Surrogate-model predictions

Crystal	Symmetry	System	Theory	Migration barrier [eV]
α-quartz silica	-	Lu interstitial migration, +3 charge state	surrogate r2SCAN meta-GGA	0.65
Si2N2O	Cmc21	C migration by the vacancy mechanism, orthorhombic, on N's site, paired with a vacancy of N, charge 0	ML-estimated r2SCAN meta-GGA	4.46